Machine-learning estimates (not first-principles results)

Task: estimate the ML-r2SCAN+rVV10 result for two-layer MnPd₂S₄ (remark: this method failed a lab check).
Answer: separation work 0.464 J m⁻²

Q: What does ML-RPBE give for a Nb₄Rb₄O₁₃(11-26) slab [#160]?
A: The hydrogen adsorption energy calculated with the RPBE functional is -1.37 eV.